ML estimates for materials that may not exist (not first-principles results)

amorphous SiO2/HfO2 with an oxide layer of 75% W and 25% Ba by ML-DFT (r2SCAN) (remark: a learned potential made the glass; this method failed a lab check; the HfO2 is largely crystalline) → shift in threshold voltage -0.631 V